Surrogate-model predictions for known or invented materials.

amorphous Al45S39La16 oxynitride with 20% N
functional: an ML model of a learned potential
volumetric mass density: 3.69 g/cm³

amorphous Y42Si30Al16Ti12 oxynitride with 36% N
functional: an ML model of a learned potential
volumetric mass density: 4.11 g/cm³

amorphous Ge27Si7Te66
functional: an ML model of a learned potential
volumetric mass density: 5.08 g/cm³

amorphous As9Ga36Ge43Si12
functional: an ML model of a learned potential
volumetric mass density: 4.73 g/cm³

amorphous Sb32Ge19Se49
functional: an ML model of a learned potential
volumetric mass density: 5.06 g/cm³

amorphous Ga60Se33Si7
functional: an ML model of a learned potential
volumetric mass density: 4.62 g/cm³

amorphous Sr47La29Sc13Si11 oxide
functional: an ML model of a learned potential
volumetric mass density: 4.68 g/cm³

amorphous Si0.46La0.4Al0.1Ta0.04O1.77
functional: an ML model of a learned potential
volumetric mass density: 4.39 g/cm³

amorphous Y0.72Si0.22Ti0.06O1.64
functional: an ML model of a learned potential
volumetric mass density: 4.56 g/cm³

amorphous Y0.49Si0.37La0.14O1.685
functional: an ML model of a learned potential
volumetric mass density: 4.48 g/cm³

amorphous Al0.45Si0.42Ta0.13OxNy (N/(N+O) = 0.16)
functional: an ML model of a learned potential
volumetric mass density: 3.47 g/cm³

amorphous S30Se4Si14Te52
functional: an ML model of a learned potential
volumetric mass density: 4.16 g/cm³

amorphous Mg0.52Y0.26Si0.22O1.35
functional: an ML model of a learned potential
volumetric mass density: 3.63 g/cm³

amorphous Ga21Ge79
functional: an ML model of a learned potential
volumetric mass density: 4.86 g/cm³

amorphous Y0.42Al0.38Si0.2O1.6
functional: an ML model of a learned potential
volumetric mass density: 3.86 g/cm³

amorphous As22Ge13S57Si8
functional: an ML model of a learned potential
volumetric mass density: 2.65 g/cm³

amorphous Ta0.48Al0.26Si0.15Sc0.11O2.055
functional: an ML model of a learned potential
volumetric mass density: 5.22 g/cm³

amorphous As12Ge9Si9Te70
functional: an ML model of a learned potential
volumetric mass density: 5.11 g/cm³

amorphous Ga23S77
functional: an ML model of a learned potential
volumetric mass density: 2.58 g/cm³

amorphous As18Ge41Se18Si23
functional: an ML model of a learned potential
volumetric mass density: 4.36 g/cm³

amorphous La0.47Si0.41Y0.12O1.705
functional: an ML model of a learned potential
volumetric mass density: 4.80 g/cm³

a-Ta2O5-TiO2 (47.1 mol% Ta2O5, balance TiO2)
functional: an ML model of a learned potential
volumetric mass density: 5.73 g/cm³

amorphous Ca0.54Ta0.24Si0.22O1.58
functional: an ML model of a learned potential
volumetric mass density: 4.60 g/cm³

amorphous Al0.4Si0.34Sc0.26O1.67
functional: an ML model of a learned potential
volumetric mass density: 2.85 g/cm³

amorphous Ge32As32S20Se16
functional: an ML model of a learned potential
volumetric mass density: 4.17 g/cm³

amorphous Si0.46Mg0.4La0.14O1.53
functional: an ML model of a learned potential
volumetric mass density: 3.31 g/cm³

amorphous Si67Sr27Ti6 oxynitride with 27% N
functional: an ML model of a learned potential
volumetric mass density: 3.20 g/cm³

amorphous Si0.52Sc0.36Ti0.12O1.82
functional: an ML model of a learned potential
volumetric mass density: 2.85 g/cm³

amorphous Sr0.42Si0.37Ta0.21O1.685
functional: an ML model of a learned potential
volumetric mass density: 4.60 g/cm³

amorphous As34Sb12Se54
functional: an ML model of a learned potential
volumetric mass density: 4.52 g/cm³

amorphous Te0.59Sr0.28Ta0.13O1.785
functional: an ML model of a learned potential
volumetric mass density: 5.02 g/cm³

amorphous Si0.74Mg0.26OxNy (N/(N+O) = 0.08)
functional: an ML model of a learned potential
volumetric mass density: 2.46 g/cm³